Machine-learning estimates, not calculations

* ZrO2 (P42/nmc), Zn migration by the interstitial mechanism, tetragonal, charge 0: ML-estimated r2SCAN migration barrier 1.31 eV
* WSe2 (P63/mmc), iron migration by the interstitial mechanism, bulk 2H, charge +1: ML-estimated r2SCAN diffusion barrier 0.86 eV
* quartz-type GeO2, +1 state of Co on interstitial sites: estimated HSE06 diffusion barrier 0.28 eV
* ZnSe (F-43m), vacancy-mediated C_Se (V_Se partner) carrying total charge 0, zinc-blende: ML-predicted r2SCAN energy barrier for diffusion (excluding formation) 1.93 eV
* TiO2, 0 state of Ge atom at an interstitial site, anatase: surrogate r2SCAN migration enthalpy 1.06 eV
* zinc-blende GaSb, Ni_int, q = +2: surrogate HSE06 migration energy 0.61 eV
* InGaZnO4 (P2/m), Ca in interstitial configuration with charge +2, ordered crystalline: surrogate HSE06 hopping barrier for long-range diffusion 1.04 eV
* LaAlO3 (R-3c), As interstitial in charge state +5, rhombohedral: estimated HSE06 activation energy for migration 2.66 eV
* Si, W_Si–V_Si complex, q = -2, diamond-cubic: ML-r2SCAN activation energy for migration 1.99 eV
* BN (F-43m), interstitial Pd diffusion, zinc-blende, charge 0: ML-estimated HSE06 energy barrier for diffusion (excluding formation) 0.95 eV
* bixbyite Y2O3, vacancy-mediated P_O (V_O partner), q = +1: ML-r2SCAN diffusion barrier 2.03 eV
* β-Si3N4, +2 state of Se_N + V_N complex: ML-HSE06 migration barrier 5.12 eV
* BAs, interstitially diffusing Zr [0], zinc-blende: ML-predicted r2SCAN rate-limiting migration barrier 2.67 eV
* Sc2O3 (Ia-3), Cl_O + V_O complex in the +3 charge state, bixbyite: surrogate HSE06 rate-limiting migration barrier 1.69 eV
* orthorhombic Si2N2O, vacancy-assisted S on N sites (with V_N) [-2]: estimated r2SCAN long-range migration barrier 4.68 eV
* ZnS, interstitial Pd atom, q = 0, zinc-blende: ML-predicted r2SCAN migration energy 0.64 eV
* cuprite Cu$_{2}$O (Pn$\bar{3}$m), interstitial vanadium diffusion, q=+4: ML-predicted r²SCAN migration barrier 0.86 eV
* 4H-SiC, substitutional Mg on the Si sublattice diffusing with a Si vacancy in charge state -2: ML-predicted HSE06 migration barrier 3.83 eV
* fcc Ag, Re_Ag–V_Ag pair: ML-predicted r2SCAN diffusion barrier 1.02 eV
* HfO2, interstitial Pd atoms with charge +2, polar orthorhombic: ML-r2SCAN migration energy 2.18 eV
* CaF2, Ga(i)(+1), fluorite-type: ML-predicted r2SCAN migration barrier 1.25 eV
* Al2O3 (C2/m), Fe_i with charge 0, θ-phase: surrogate r2SCAN migration barrier 0.28 eV
* HfZrO4 (Pc), Sc migration by the interstitial mechanism, ordered ferroelectric, charge +1: estimated r2SCAN migration enthalpy 2.11 eV
* CdTe (F-43m), Zr migration by the interstitial mechanism, zinc-blende, charge +1: ML-predicted r2SCAN migration energy 1.21 eV
* wurtzite ZnO, mobile interstitial Se in the +6 charge state: estimated r2SCAN rate-limiting migration barrier 2.19 eV
* InP (F-43m), diffusing O interstitials, q = -2, zinc-blende: surrogate HSE06 diffusion barrier 1.89 eV
* bulk 2H-MoS2, +1 state of P(i): ML-r2SCAN hopping barrier for long-range diffusion 0.94 eV
* GaP (F-43m), hafnium hopping via vacancies, zinc-blende, on Ga's site, paired with a vacancy of Ga, charge -2: ML-predicted HSE06 migration barrier 2.18 eV
* W (Im-3m), vacancy-mediated S_W (V_W partner), bcc: surrogate r2SCAN hopping barrier for long-range diffusion 1.96 eV
* Ge (Fd-3m), interstitial Ta atom carrying total charge +2, diamond-cubic: estimated r2SCAN activation energy for migration 1.71 eV
* rutile SnO2, Pd in interstitial configuration in charge state +4: surrogate r2SCAN activation energy for migration 1.64 eV
* LiTaO3 (R3c), Si interstitial in the +4 charge state, rhombohedral: surrogate HSE06 kinetic barrier to long-range diffusion 2.53 eV